Rough figures, taken from calculations and perturbed at random.

Property: lowest total energy found for defects 5.06 Å apart minus that of the nearest pair in the 0 charge state; system: substitutional Cl on the S site paired with substitutional Ta on the W site in 2H-tungsten disulfide; approximate r2SCAN value: about 0.09 eV.
Method: approximate HSE06; property: complex binding energy for neutral defects (> 0 is attractive); structure: substitutional O on the P site paired with substitutional S on the P site in indium phosphide (InP) (remark: the host may rearrange around O_P–S_P(0)); value: 0.4 eV.
Entry for substitutional Cl on the Se site paired with interstitial H in 2H-tungsten diselenide (P63/mmc, hexagonal): approximate HSE06 complex binding energy for (Cl_{Se}-H_{i})^{×} from Cl_{Se}^{×} + H_{i}^{×} (> 0 is attractive) = 1.3 eV.
Approximate HSE06 metastable (+2/+1) charge transition level below the CBM for substitutional S on the O site paired with the Ga self-interstitial in beta-gallium oxide (C2/m, monoclinic): about 1.05 eV.
What does approximate HSE06 give for the complex binding energy for neutral defects (> 0 is attractive) of substitutional Cd on the Ga site paired with interstitial H in gallium phosphide (GaP)? 3.1 eV.
Question: For B for Si in plane 3 (site 1, with 4 Si as neighbours) at a contact of amorphous Ti0.50Si0.50 on Si, sample 23, what is the electron Schottky barrier shift ΔφBn in approximate HSE06 with spin–orbit coupling? Answer: 0.57 eV.
The short answer is that the approximate HSE06 (+2/0) charge transition level above the VBM for C on N's site next to a vacancy of Ga in wurtzite GaN (P63mc) (remark: C_N–v_Ga(+2) can rearrange into a lower defect; C_N–v_Ga(0) can rearrange into a lower defect; C_N–v_Ga can rearrange into a lower defect) is 1.8 eV.
The approximate r2SCAN number for the energy of the interstitial configuration in the interior of silicon, measured from the primary interface site of interstitial O at the Si0.5Ge0.5/Si(111) interface (at a coverage of 1.95 × 10¹⁴ atoms cm⁻²) (remark: the alloy is an ordered stand-in) is about 0.4 eV.
The entry for α-FeSi2 on AlGaN2(000-1) (remark: this method failed its lab check) records the approximate r²SCAN with HSE06 band edges p-type Schottky barrier as 4.31 eV.
Applied to Sr on Hf's site next to Sr on Hf's site in HfZrO4 (Pc, an ordered alloy) (remark: the host may rearrange around Sr_Hf–Sr_Hf(+1); a lower state of Sr_Hf–Sr_Hf(+1) may be missing; the host may rearrange around Sr_Hf(+1)), approximate r2SCAN gives the complex binding energy for (Sr_{Hf}-Sr_{Hf})^{•} from Sr_{Hf}^{×} + Sr_{Hf}^{•} (> 0 is attractive) as 0.88 eV.
